{"compound": "melt-quenched amorphous Ba-doped SiO₂ (21 cation % Ba)", "method": "ML-r2SCAN+rVV10", "remark": "a learned potential made the glass", "Young's modulus [GPa]": 56}